Machine-learning estimates, not calculations

{"compound": "4H-SiC", "system": "Cu_Si substitutional defect with Be at a site normally held by Si as its nearest neighbour", "method": "ML-predicted HSE06", "remark": "shallow levels aren't counted", "thermodynamic -3/-4 level above the valence band [eV]": 2.3}
{"compound": "hexagonal La2O3", "system": "+3 state of mobile interstitial Br", "method": "ML-predicted r2SCAN", "migration barrier [eV]": 1.67}
{"compound": "monoclinic HfO2", "space_group": "P21/c", "system": "complex of a Cu_i interstitial and a nickel atom at an interstitial site", "method": "surrogate HSE06", "binding energy for Cu_i(+1) + Ni_i(+1) → Cu_i–Ni_i(+2) [eV]": 0.06}
{"compound": "tetragonal SrTiO3", "system": "As on Sr's site next to interstitial N", "method": "ML-predicted HSE06", "binding energy of the complex formed via As_Sr(+1) + N_i(0) → As_Sr–N_i(+1) [eV]": 0.91}
{"compound": "ZnO", "system": "Sr_Zn with a neighbouring V_Zn in charge state -2, wurtzite", "method": "estimated HSE06", "migration barrier [eV]": 1.64}
{"compound": "zinc-blende GaAs", "space_group": "F-43m", "system": "nearest-neighbour configuration of an extra Cr atom between lattice sites and Y at a site normally held by Ga", "method": "ML-estimated HSE06", "remark": "shallow levels aren't counted", "+2/+1 charge-state transition energy above the VBM [eV]": 0.16}
{"compound": "α-Al2O3", "space_group": "R-3c", "system": "Fe_Al-Mn_Al pair", "method": "ML-predicted HSE06", "remark": "shallow levels aren't counted", "ε(-1/-2) referenced to the valence band edge [eV]": 4.88}
{"compound": "zinc-blende GaP", "system": "complex of O at an interstitial site and Li on the Ga sublattice at nearest-neighbour separation", "method": "ML-estimated HSE06", "fixed-charge binding energy for Li_Ga(-1) + O_i(0) → Li_Ga–O_i(-1) [eV]": 0.67}